AlGaN (Al fraction 0.25)–In0.0625Al0.8125Ga0.125N heterointerface on a (0001) ZnO substrate / ML-HSE06 + spin-orbit coupling (remark: this method failed a lab check) / conduction-band offset (In0.0625Al0.8125Ga0.125N minus Al0.25Ga0.75N): 0.52 eV
diamond(110) with an YGa2 overlayer / ML-r2SCAN with HSE06 band edges (remark: this method failed a lab check) / electron Schottky barrier: 4.14 eV
monoclinic Sb2Te3 (antimony(III) telluride) [P2_1/m], (001) surface plane / ML-r2SCAN+D4 / E_vac − E_VBM: 4.99 eV
orthorhombic C10H10N4O6 [Fdd2], Cl_O center / ML-r2SCAN with HSE06 band edges (remark: further charges may be stable) / E(1+/0) - E_VBM: 1.39 eV
monoclinic LuHfO3Br [P2_1/c], v_Lu center, in the growth that favours it most / ML-r2SCAN with HSE06 band edges (remark: further charges may be stable) / formation energy with the Fermi level at midgap: 1.85 eV
P63/mmc MgMoN2(10-12) on F-43m ZnSe(110) / ML-r2SCAN+rVV10 (remark: this method failed a lab check) / work of separation (WoS): 0.95 J/m²
Ca2Si2Sb3P [C2], P vacancy, in the growth that favours it most / ML-r2SCAN with HSE06 band edges (remark: further charges may be stable) / formation energy with the Fermi level at midgap: 1.59 eV
InGaSb (In fraction 0.1875)–Cd0.6875Mg0.3125Se0.9375Te0.0625 heterointerface on a (110) GaSb substrate / ML-HSE06 + spin-orbit coupling (remark: this method failed a lab check) / valence-band offset (In0.1875Ga0.8125Sb minus Cd0.6875Mg0.3125Se0.9375Te0.0625): 1.73 eV
monoclinic BiSbTe3(10-1) slab [P2_1/m], from the bulk band edges / ML-HSE06 / E_vac − E_VBM: 5.15 eV
orthorhombic CaPb2Se3 [Immm] / ML-HSE06 / predicted E_gap: 1.68 eV
rhombohedral Ta7AlCu7AgSe7 [R-3] / ML-r2SCAN / predicted E_gap: 0.00 eV
orthorhombic Sc2Bi2O7 [Cmcm] / ML-r2SCANh / predicted E_gap: 0.18 eV
amorphous Si14Ga6Se64S16 / ML-r2SCAN+D3 (remark: a learned potential made the glass) / ΔEf: -0.23 eV atom⁻¹
Os(0001) on top of fluorite-type SrF2(110) / ML-r2SCAN+rVV10 with HSE06 band edges / electron Schottky barrier: 4.16 eV
tetragonal GeO2(100)/orthorhombic Rb2PtS2(001) / ML-r2SCAN+rVV10 with HSE06 band edges / valence-band offset (GeO2 minus Rb2PtS2): -3.34 eV
cubic Ba3PON3 [P2_13], interstitial Ba diffusion, ion charge: 2, path: the easiest / ML-HSE06 on a learned potential's paths / E_mig: 0.43 eV
a-Al–C–N–H (32 at.% Al, 38 at.% C, 13 at.% N and 17 at.% H, 1.949 g/cm3) / ML-r2SCAN+rVV10 (remark: a learned potential made the glass) / Young's modulus (Y): 141 GPa
monoclinic La2GaBO6 [C2/m] / ML-r2SCAN / static k value: 23.0
rhombohedral Bi2Te3(0001)/pyrite-type CuS2(100) interface / ML-r2SCAN+rVV10 (remark: this method failed a lab check) / work of separation (WoS): 0.31 J/m²
Zr2CH [P3m1] / ML-r2SCAN / shear modulus: 82 GPa
orthorhombic Lu6Ti2BePd11 [Pmmn] / ML-r2SCAN / plasma frequency: 2.99 eV
tetragonal CuAl2(101)/perovskite YScO3(001) interface / ML-r2SCAN+rVV10 with HSE06 band edges (remark: this method failed a lab check) / electron Schottky barrier: 2.34 eV
orthorhombic InTi6Co5 [Cmmm] / ML-r2SCAN / plasma frequency: 2.60 eV
trigonal LiV2O2F [P-3m1] / ML-HSE06 / predicted E_gap: 3.07 eV